# A fitted model's guesses for real and hypothetical materials (not first-principles results)

stack of two CrO$_3$ monolayers
functional: ML-r2SCAN+rVV10
remark: this method failed a lab check
work of separation: 0.283 J/m²

Hf2 K2 Mg1 Se6 (C2/m)
functional: ML-r2SCAN+rVV10
mean electron effective mass: 0.73 electron masses

tetragonal CaHI (001) with a fcc Cu (111) overlayer
functional: ML-r2SCAN+rVV10 with HSE06 band edges
remark: this method failed a lab check
electron barrier: 1.08 eV

Bi3 Co2 Nb6 Sc8 (C2/m)
functional: ML-HSE06 hybrid DFT
predicted band gap: 0.00 eV

Ag6 Au1 Bi1 (P$\bar{6}$m2)
functional: ML-r2SCAN meta-GGA
formation energy: 0.05 eV per atom

amorphous Ni62B38 oxynitride with 66% N
functional: ML-r2SCAN+rVV10
remark: a learned potential made the glass
Young's modulus: 107 GPa

Al2 Co3 Hf1 (P4/mmm)
functional: ML-r2SCAN meta-GGA
plasma frequency: 3.64 eV

La3 Sn1(001) (Pnma)
functional: ML-RPBE
adsorption energy of C by RPBE: 1.34 eV

non-crystalline Al$_2$O$_3$-La$_2$O$_3$-SiO$_2$ (37.2 mol% La$_2$O$_3$ and 23 mol% SiO$_2$, balance Al$_2$O$_3$)
functional: an ML model of a learned potential
density: 4.49 g/cm³

Y$_2$Au/O-terminated diamond (111)
functional: ML-r2SCAN with HSE06 band edges
remark: this method failed a lab check
electron barrier: 4.34 eV

PtBe4Al (P63mc), (30-31) surface
functional: ML-r2SCAN meta-GGA
surface energy: 1.74 J/m²

Hf7 O23 Pb2 Si3 Zn1 (P2$_1$/c)
functional: ML-r2SCAN meta-GGA
static dielectric constant: 23.0

non-crystalline Al$_2$O$_3$-ZrO$_2$-TiO$_2$ (23.3 mol% ZrO$_2$ and 21.7 mol% TiO$_2$, balance Al$_2$O$_3$)
functional: ML-r2SCAN with HSE06's shift
remark: a learned potential made the glass; this method failed a lab check
predicted Tauc gap: 4.41 eV

cubic SrPd$_2$ (111)/D019 Ti$_3$Al (0001)
functional: ML-r2SCAN+rVV10
remark: this method failed a lab check
work of separation: 2.61 J/m²

K2CaNpMnO7 (P21)
functional: ML-HSE06 hybrid DFT
predicted band gap: 2.73 eV

K2 O7 Se2 (C2/c)
functional: ML-r2SCAN meta-GGA
electronic permittivity by r2SCAN: 2.46